Estimated by a model fitted to DFT

estimated r²SCAN+rVV10 predicts that hexagonal YCuO2(10-10) on an orthorhombic FeSe2(010) substrate has a work of separation W_sep of 0.58 J m-2.

estimated r²SCAN+rVV10 gives perovskite GdGaO3(001) on a tetragonal MgF2(100) substrate a work of separation W_sep of 1.7 J m-2.

estimated r²SCAN+rVV10 gives fcc Ag(110) on a tetragonal CdSnP2(110) substrate (remark: this method failed a lab check: work of separation) a work of separation W_sep of 1.41 J m-2.

estimated r²SCAN+rVV10 gives monoclinic TaSe3(10-1) on a hexagonal AuSn(10-11) substrate a work of separation W_sep of 0.5 J m-2.

estimated r²SCAN+rVV10 predicts that rock-salt HoS(100) on a half-Heusler VFeSb(100) substrate (remark: this method failed a lab check: work of separation) has a work of separation W_sep of 1.75 J m-2.

estimated r²SCAN+rVV10 gives hcp Lu(10-11) on a bcc Nb(100) substrate a work of separation W_sep of 3.58 J m-2.

estimated r²SCAN+rVV10 gives rutile RuO2(100) on a cubic YB12(110) substrate a work of separation W_sep of 4.32 J m-2.

estimated r²SCAN+rVV10 gives rock-salt LaBi(100) on a hexagonal YB2(11-20) substrate a work of separation W_sep of 1.39 J m-2.

estimated r²SCAN+rVV10 predicts that cubic Pd16S7(110) on a cubic Cu3Au(110) substrate has a work of separation W_sep of 3.03 J m-2.

estimated r²SCAN+rVV10 predicts that fcc Pb(110) on a tetragonal CoSn2(101) substrate has a work of separation W_sep of 1.22 J m-2.

estimated r²SCAN+rVV10 gives cubic FeCo(110) on a tetragonal V3B2(201) substrate a work of separation W_sep of 5.36 J m-2.

estimated r²SCAN+rVV10 predicts that P63/mmc Os(10-11) on Fd-3m YIr2(111) has a work of separation W_sep of 4.55 J m-2.

estimated r²SCAN+rVV10 predicts that trigonal ZrTe2(0001) on an orthorhombic CoGe2(111) substrate has a work of separation W_sep of 0.52 J m-2.

estimated r²SCAN+rVV10 gives Pm-3m TiRe(100) on P4/nmm PbClF(001) (remark: this method failed a lab check: work of separation) a work of separation W_sep of 1.17 J m-2.

estimated r²SCAN+rVV10 predicts that monoclinic NbSb2(20-1) on a cubic NaCl(100) substrate (remark: this method failed a lab check: work of separation) has a work of separation W_sep of 0.23 J m-2.

estimated r²SCAN+rVV10 predicts that hexagonal Be(0001) on a wurtz-stannite Cu2ZnSiS4(010) substrate (remark: this method failed a lab check: work of separation) has a work of separation W_sep of 0.81 J m-2.

estimated r²SCAN+rVV10 predicts that hexagonal Re(10-10) on a hexagonal Nb2AlC(0001) substrate has a work of separation W_sep of 5.88 J m-2.

estimated r²SCAN+rVV10 gives Fm-3m SrS(100) on Cmc21 BaMgF4(010) a work of separation W_sep of 0.73 J m-2.

estimated r²SCAN+rVV10 gives tetragonal CoPt(001) on a fcc Cu(111) substrate a work of separation W_sep of 3.83 J m-2.

estimated r²SCAN+rVV10 gives Pm-3m NiAl(110) on P6/mmm YbSi2(10-11) a work of separation W_sep of 2.01 J m-2.

estimated r²SCAN+rVV10 predicts that C15 YRh2(111) on a cubic LaRu2(111) substrate has a work of separation W_sep of 3.9 J m-2.

estimated r²SCAN+rVV10 predicts that Fm-3m PtIn2(111) on P-3m1 Ni2In3(0001) has a work of separation W_sep of 2.5 J m-2.

estimated r²SCAN+rVV10 predicts that fcc Au(110) on a trigonal GaPO4(0001) substrate (remark: this method failed a lab check: work of separation) has a work of separation W_sep of 1.24 J m-2.

estimated r²SCAN+rVV10 predicts that Cmcm Hf3AlN(001) on Cmcm ZrSi2(021) has a work of separation W_sep of 2.94 J m-2.

estimated r²SCAN+rVV10 gives fcc Rh(110) on an orthorhombic SrHfO3(001) substrate (remark: this method failed a lab check: work of separation) a work of separation W_sep of 1.71 J m-2.

estimated r²SCAN+rVV10 gives R-3c InF3(10-14) on I-42d CuAlS2(110) a work of separation W_sep of 1.36 J m-2.

estimated r²SCAN+rVV10 predicts that Sc(0001) on YAlO3(010) (orthorhombic perovskite structure) (remark: this method failed a lab check: a work of adhesion's change between two substrates) has a work of separation W_sep of 3.56 J m-2.

estimated r²SCAN+rVV10 gives monoclinic BiSe2(10-1) on an orthorhombic LaAsTe(101) substrate a work of separation W_sep of 1.34 J m-2.

estimated r²SCAN+rVV10 gives cementite-type Cr3C(010) on a L21 Co2FeAl(110) substrate a work of separation W_sep of 5.18 J m-2.

estimated r²SCAN+rVV10 gives hexagonal TaSi2(10-11) on a monoclinic Ni3Sn4(20-1) substrate a work of separation W_sep of 2.66 J m-2.

estimated r²SCAN+rVV10 predicts that tetragonal PdHg(101) on a monoclinic Hf2Te(001) substrate has a work of separation W_sep of 1.48 J m-2.

estimated r²SCAN+rVV10 gives Fd-3m Fe3O4(111) on P63/mmc Hf2S(0001) a work of separation W_sep of 3.25 J m-2.